{"formula": "In0.0625Al0.9375N/Al0.0625Ga0.9375N on AlN(0001)", "xc": "ML-HSE06 + spin-orbit coupling", "remark": "this method failed a lab check", "conduction band step from the first layer to the second layer [eV]": -0.90}
{"formula": "Si0.1875Ge0.8125/In0.125Al0.3125Ga0.5625P0.875Sb0.125 heterojunction (substrate: Si(001))", "xc": "ML-HSE06 + spin-orbit coupling", "remark": "this method failed a lab check", "conduction band step from the first layer to the second layer [eV]": 0.01}
{"formula": "In0.125Al0.25Ga0.625Sb/Cd0.4375Mg0.5625Te heterojunction (substrate: CdSe0.5625Te0.4375(110))", "xc": "ML-HSE06 + spin-orbit coupling", "remark": "this method failed a lab check", "conduction band step from the first layer to the second layer [eV]": 0.59}
{"formula": "GaAs0.75Sb0.25/In0.75Ga0.25As0.3125P0.6875 heterojunction (substrate: InP(001))", "xc": "ML-HSE06 + spin-orbit coupling", "remark": "this method failed a lab check", "conduction band step from the first layer to the second layer [eV]": -0.05}